At the ML-r²SCAN+rVV10 level, YCaKBr6 (P-31c) shows an electron effective mass of 6.4 mₑ.
At the ML-r²SCAN+rVV10 level, CuK2Br4 (P4/mmm) shows an effective hole mass of 2.82 mₑ.